Machine-learning estimates, not calculations

cubic boron nitride (space group #216), Mg_B-I_N | ML-predicted HSE | binding energy of the complex (energy released on pairing) for I_N•• + Mg_B′ -> (I_N–Mg_B)•: 2.1 eV
alpha-gallium mononitride, Mn_i-Fe_i | ML-predicted HSE | binding energy of the complex (energy released on pairing) for neutral defects: 0.64 eV